Approximate values from a learned model:

| formula | space group | functional | elastic tensor component C44 [GPa] |
|---|---|---|---|
| Au6Rh3Pd2V2Ta2 | P4/mmm, no. 123 | ML-r²SCAN | 64.6 |